compound & symmetry & theory & absorptive part ε_2 of the interband dielectric function averaged from 800 to 2500 nm \\
\hline
Zr2GaMn & R3m, no. 160 & ML-DFT-r2SCAN & 36 \\
ScIn3 & Pm-3n & ML-DFT-r2SCAN & 42 \\
NaEr4Sc2TaGe4C2 & Pnma, no. 62 & ML-DFT-r2SCAN & 18 \\
SnPm2Ga6 & Immm, no. 71 & ML-DFT-r2SCAN & 43 \\
Y2AlTe & R-3m & ML-r2SCAN+rVV10 & 19 \\
TaBi2Au2 & C2/m & ML-DFT-r2SCAN & 36 \\
HfZr7Cu2Ni14Sn24 & P63/mmc & ML-DFT-r2SCAN & 36 \\
PdZn15 & P-6m2, no. 187 & ML-DFT-r2SCAN & 36 \\
SrMgPdIr2 & I-4m2 & ML-DFT-r2SCAN & 27 \\
MgPt2Sb2 & Pmmn, no. 59 & ML-DFT-r2SCAN & 35 \\
Pd2NiAl & I4/mmm, no. 139 & ML-DFT-r2SCAN & 38 \\
YTa2BPRu7 & Pmm2, no. 25 & ML-DFT-r2SCAN & 32 \\
LaCa4Au4 & P4_2/nmc, no. 137 & ML-DFT-r2SCAN & 39 \\
MnTiGe & I4/mmm, no. 139 & ML-DFT-r2SCAN & 30 \\
MoAu9Zn3 & C2/m, no. 12 & ML-DFT-r2SCAN & 56 \\
B7Ga3S2 & Cmmm, no. 65 & ML-DFT-r2SCAN & 9 \\
Hf2Ru2Sc & Immm, no. 71 & ML-DFT-r2SCAN & 34 \\
LaSc6SbAs2RhSe4 & P4/mmm, no. 123 & ML-r2SCAN+rVV10 & 13 \\
Mg4Pt3Sn & P4/mmm, no. 123 & ML-DFT-r2SCAN & 45 \\
BaIr2GeB & I4mm, no. 107 & ML-DFT-r2SCAN & 11 \\
Pd8CuZn2 & C2/m, no. 12 & ML-DFT-r2SCAN & 49 \\
Sc2InSn9 & P4/mmm & ML-DFT-r2SCAN & 88 \\
ZrNiSnAu & Pm, no. 6 & ML-DFT-r2SCAN & 24 \\
BaCuSn & Pnma, no. 62 & ML-DFT-r2SCAN & 17 \\